Estimates, from a fitted model

Each compound, then its ML-estimated high-frequency dielectric constant
Zn0.31Cd0.69As2, 11.2
Ga2Ti7O15 (space group C2/m, No. 12), 5.9
BaBe2Sb2, 11.5
Ge0.9Cr0.1Te, 30.3
Bi10Zn7Cl8O18, 4.50
BiGa8Rb5Se2S14, 4.68
YNbS4, 8.2
Cs0.25K0.75Cl, 2.27
Tm2CaTe4, 7.8
Zn2ZrGeS3O12, 3.10
O6Sb2Te, 4.73
Nb2BaPb3O9, 5.5
Be2EuAs2, 10.0
Hg3S4Sn, 8.2
Ca0.95Sr0.05F2, 2.06
BiBSSe2, 9.0
P0.85As0.15F5, 1.68
Dy7B9O24, 3.35
GaMg3N3 (space group P6_3/m, No. 176), 4.55
NbI2, 6.4
PbZr0.54Ti0.46O3, 5.8
Al12Cu2Sr2O22 (space group R-3m, No. 166), 3.06
Si0.1Ge1.9Se3, 7.9
Pb1.83Mg0.16Nb1.84O6.39, 5.7
B4CaO7, 2.97
Hf0.84Y0.16O1.9 (space group Fm-3m), 4.37
GaSmO3, 4.16
WCu4Nd4Se8S4, 9.1
Fe0.18Cu0.82Cr2S4, 11.3
Fe0.79Cu0.21Cr2S4, 12.2
XeCl2, 3.96
MgLiRbS2, 3.57